# A fitted model's guesses

compound & space group & method & root-mean-square Fermi velocity [×10⁵ m/s] \\
\hline
LaCa2As2 & P4/mbm & ML-r2SCAN meta-GGA & 3.1 \\
Sr2Sc4Ga2Ni2As5 & Amm2 & ML-r2SCAN meta-GGA & 3.4 \\